# A fitted model's guesses for real and hypothetical materials

We ran ML-r2SCAN+rVV10 with HSE06 band edges on Ta2O5 (100) covered by La (001) and found that its Schottky barrier height for electrons is 0.53 eV.
When migration of the Mg interstitial in magnesium metatitanate [R3c, no. 161] (ion charge: 2, path: the easiest) is calculated with ML-r2SCAN on a learned potential's paths, the migration energy ΔE_m is 1.85 eV.
We ran an ML model of the study of adsorption in HSE06+D4 (starting from r2SCAN's structures) on the (331) surface of BiMoO3 [Fd-3m] and found that its HSE06-D4 E_ad of H is -0.70 eV.
When VC3 (101) [I4/mmm, no. 139] is calculated with ML-r2SCAN+rVV10, the surface energy per unit area is 2.04 J/m^2.
We ran ML-r2SCAN+rVV10 on Al4SnSb2Te (103) [I-42m, no. 121] and found that its surface energy per unit area is 0.79 J/m^2.
When CsGaSO3Cl3F [P1, no. 1] (evaluated at temperature T = 300 K) is calculated with ML-r2SCAN meta-GGA, the monoisotopic lattice thermal conductivity is 0.46 W m-1 K-1.
We ran ML-r2SCAN+rVV10 on tetragonal MnPd (001) deposited on tetragonal AlGaAs2 (112) [zincblende (110)] (remark: this method failed a lab check) and found that its work of interfacial separation is 1.94 J/m^2.
When RhBi3 (012) [Pnma, no. 62] is calculated with ML-r2SCAN+rVV10, the surface energy per unit area is 0.51 J/m^2.
When C14H32Br6As2Se [P-1, no. 2] is calculated with ML-r2SCAN+rVV10, the incompressibility is 11.8 GPa.
When MgNp2SbPt4Au [Fmm2] is calculated with ML-r2SCAN meta-GGA, the plasma energy ħω_p (r2SCAN) is 2.19 eV.
We ran ML-r2SCAN+rVV10 on Cu8In7SbSe8S8 [C2, no. 5] and found that its Tr(κ_L)/3 of the isotopically pure material at 300 K (BTE, r2SCAN functional) is 3.8 W m-1 K-1.
We ran ML-r2SCAN meta-GGA on glassy Al0.45Si0.3Y0.25O1.65 (remark: a learned potential made the glass) and found that its estimated gap with tail states is 4.49 eV.
When Ca7HgO8 [Fm-3m] is calculated with ML-HSE06 hybrid DFT, the clamped-ion dielectric permittivity ε(∞) is 3.69.
We ran ML-r2SCAN+rVV10 with HSE06 band edges on monolayer SnS on Mo(110) (remark: this method failed a lab check) and found that its Schottky barrier height for electrons is 0.88 eV.
When Rb4CdBr6 [R-3c] is calculated with ML-r2SCAN and r2SCAN+rVV10, the clamped-ion dielectric permittivity ε(∞) is 2.85.
We ran an ML model of a dielectric-dependent hybrid with spin–orbit coupling on the junction between β-Al1.5In0.25Ga0.25O3 and β-AlGa0.5In0.5O3, strained to β-Al0.25Ga1.75O3 (001) (remark: this method failed a lab check) and found that its conduction-band offset (second layer minus the first layer) is -0.77 eV.
When amorphous Zn35Si9Te30Se26 is calculated with ML-r2SCAN+rVV10 (remark: a learned potential made the glass), the Young's modulus of elasticity is 30.8 GPa.
When Zr10Ge7 [P-31m, no. 162] is calculated with ML-r2SCAN meta-GGA, the shear modulus of elasticity is 81 GPa.
When Sc4MgP4S [I4/mmm, no. 139] is calculated with ML-r2SCAN meta-GGA, the estimated band-gap energy is 0.00 eV.
We ran ML-HSE06 with spin–orbit coupling on the junction between In0.4375Al0.4375Ga0.125As0.0625Sb0.9375 and Ga0.875Al0.125Sb, strained to Al0.9375Ga0.0625Sb (001) (remark: this method failed a lab check) and found that its conduction-band offset (second layer minus the first layer) is -0.21 eV.
We ran ML-r2SCAN meta-GGA on a Hf5Ga3/ZnO (0001) Schottky contact and found that its interface energy is -4.17 J/m^2.
We ran ML-r2SCAN+rVV10 on hexagonal WS2 (0001) deposited on orthorhombic GeF2 (101) (remark: this method failed a lab check) and found that its work of interfacial separation is 0.24 J/m^2.
When Rb4MnPdF12 [P-1, no. 2] is calculated with ML-r2SCAN meta-GGA, the enthalpy of formation is -2.63 eV/atom.
We ran ML-r2SCAN+rVV10 on I41/amd YSi2(001) on Pnma LaScO3(001), fit 2 (remark: this method failed a lab check) and found that its work of interfacial separation is 1.38 J/m^2.